1. PtP2S7 [Cc]: ML-r²SCAN bulk modulus K 19.4 GPa
2. a-SiO2/a-HfO2 (Nb oxide layer, 10.9×10¹⁴ cations cm⁻²): ML-r²SCAN (remark: a learned potential made the glass; this method failed a lab check; the HfO2 is largely crystalline) ΔVT -0.238 V
3. film of rhombohedral Al2O3(0001) on hexagonal NbN(10-11): ML-r2SCAN+rVV10 (remark: this method failed a lab check) work of separation per unit area 2.63 J/m^2
4. monoclinic TcCd8Zn7Si16S32 [C2, no. 5]: ML-HSE predicted band gap 1.65 eV
5. NaNbO3–PbTiO3 heterointerface on CaHfO3(001): an ML model of a dielectric-dependent hybrid + SOC (remark: this method failed a lab check) ΔEv (NaNbO3 relative to PbTiO3) -1.03 eV
6. largely disordered Tc on amorphous Al2O3: ML-r²SCAN (remark: a learned potential made the glass) W_sep (unrelaxed) 2.18 J/m^2
7. SrRuZn3 [Pm-3m]: ML-r²SCAN E_f -0.18 eV per atom
8. monoclinic CdAl2Se2S2 [C2, no. 5]: ML-r2SCAN+rVV10 predicted band gap 2.87 eV
9. amorphous SiO2/HfO2 with an oxide layer of 75% Rb and 25% P: ML-r²SCAN (remark: a learned potential made the glass; this method failed a lab check; the HfO2 is largely crystalline) ΔVT -1.677 V
10. Ni2ZrO4 [C2/c]: ML-r2SCAN+U bulk modulus K 172 GPa
11. monoclinic Sr3V7Si5O20(001) surface [C2/m, no. 12]: ML-r2SCAN+U ionization potential 3.41 eV
12. Mg0.9Ba0.1O0.49N0.34 glass: ML-r2SCAN with HSE06's shift (remark: a learned potential made the glass; this method failed a lab check) predicted Tauc band gap 2.49 eV